A Sn self-interstitial in Sr<sub>2</sub>Sn (space group Pnma, #62) was studied in ML-HSE06 (remark: further charges may be stable), where its transition level above valence band (0/-1) equals 0.44 eV.
Within ML-r2SCAN+rVV10 with HSE06 band edges, Se-site As in Si<sub>2</sub>TeSe<sub>3</sub> (space group C2, #5) (remark: further charges may be stable) is found to have a transition level above valence band (0/-1) of 1.23 eV.
Bi-site O in La<sub>3</sub>Cu<sub>3</sub>Bi<sub>4</sub> (space group I-43d, #220) was studied in ML-r2SCAN+rVV10 with HSE06 band edges (remark: further charges may be stable), where its transition level above valence band (0/-1) equals 0.33 eV.
Within ML-r2SCAN with HSE06 band edges, O-site N in Sr<sub>3</sub>CaO<sub>4</sub> (space group Cmmm, #65) (remark: further charges may be stable) is found to have a transition level above valence band (0/-1) of 2.52 eV.
Mg-site Cr in CdMg<sub>3</sub>Se<sub>4</sub> (space group P-43m, #215) was studied in ML-r2SCAN with HSE06 band edges (remark: further charges may be stable), where its transition level above valence band (0/-1) equals 2.74 eV.
S-site O in RbCu<sub>2</sub>VS<sub>4</sub> (space group Ama2, #40) was studied in ML-r2SCAN with HSE06 band edges (remark: further charges may be stable), where its transition level above valence band (0/-1) equals 2.17 eV.
Within ML-r2SCAN with HSE06 band edges, Sb on Rb's site in Rb3SbO3 (space group I-43m) (remark: further charges may be stable) is found to have a transition level above valence band (0/-1) of 3.06 eV.
Al-site Mg in InAlN<sub>2</sub> (space group Pmc2<sub>1</sub>, #26) was studied in ML-r2SCAN with HSE06 band edges (remark: further charges may be stable), where its transition level above valence band (0/-1) equals 0.42 eV.
Within ML-HSE06, Pb-site Tl in PbCeF<sub>6</sub> (space group P2/c, #13) (remark: further charges may be stable) is found to have a transition level above valence band (0/-1) of 1.45 eV.
F-site Ni in SrYF<sub>5</sub> (space group C2/c, #15) was studied in ML-r2SCAN with HSE06 band edges (remark: further charges may be stable), where its transition level above valence band (0/-1) equals 6.39 eV.
Within ML-r2SCAN with HSE06 band edges, N on O's site in BAsO4 (space group P3121) (remark: further charges may be stable) is found to have a transition level above valence band (0/-1) of 3.34 eV.
A S-site vacancy in InGaS<sub>4</sub> (space group I-4, #82) was studied in ML-DD-RSH-CAM (remark: further charges may be stable), where its transition level above valence band (0/-1) equals 2.66 eV.
S-site F in corundum-type In<sub>2</sub>S<sub>3</sub> was studied in ML-r2SCAN+rVV10 with HSE06 band edges (remark: further charges may be stable), where its transition level above valence band (0/-1) equals 1.68 eV.
Within ML-DD-RSH-CAM, K on Ba's site in BaSi2O2N2 (space group Pbcn) (remark: further charges may be stable) is found to have a transition level above valence band (0/-1) of 1.26 eV.
An O-site vacancy in CaSb<sub>2</sub>O<sub>6</sub> (space group P-31m, #162) was studied in ML-r2SCAN with HSE06 band edges (remark: further charges may be stable), where its transition level above valence band (0/-1) equals 4.55 eV.
Nb on W's site in Sr3WN4 (space group Pmn21) was studied in ML-r2SCAN with HSE06 band edges (remark: further charges may be stable), where its transition level above valence band (0/-1) equals 0.85 eV.
Within ML-r2SCAN with HSE06 band edges, Hf-site Al in Ca<sub>2</sub>HfO<sub>4</sub> (space group Pbam, #55) (remark: further charges may be stable) is found to have a transition level above valence band (0/-1) of 1.25 eV.
A Cu-on-As antisite defect in As<sub>2</sub>CuZrO<sub>6</sub> (space group C2, #5) was studied in ML-HSE06 (remark: further charges may be stable), where its transition level above valence band (0/-1) equals 1.21 eV.
Cd-site Li in RbCdCl<sub>3</sub> (space group Pnma, #62) was studied in ML-HSE06 (remark: further charges may be stable), where its transition level above valence band (0/-1) equals 0.86 eV.
Within ML-r2SCAN with HSE06 band edges, Hf-site Nb in CaBi<sub>2</sub>HfO<sub>6</sub> (space group R3, #146) (remark: further charges may be stable) is found to have a transition level above valence band (0/-1) of 3.24 eV.
S-site Co in RbPt<sub>2</sub>S<sub>3</sub> (space group R-3m, #166) was studied in ML-HSE06 (remark: further charges may be stable), where its transition level above valence band (0/-1) equals 1.39 eV.
Within ML-r2SCAN with HSE06 band edges, Sr-site Li in SrCaSi (space group Pnma, #62) (remark: further charges may be stable) is found to have a transition level above valence band (0/-1) of 0.01 eV.
Within ML-HSE06, Al-site Ge in Sr<sub>3</sub>AlP<sub>3</sub> (space group Cmce, #64) (remark: further charges may be stable) is found to have a transition level above valence band (0/-1) of 1.63 eV.
F vacancy in CsF (space group Fm-3m) was studied in ML-r2SCAN with HSE06 band edges (remark: further charges may be stable), where its transition level above valence band (0/-1) equals 7.30 eV.